Surrogate-model predictions

## hexagonal Ru(10-10) deposited on tetragonal Sn(100)
ML-r²SCAN+rVV10 results
work of separation: 3.53 J/m²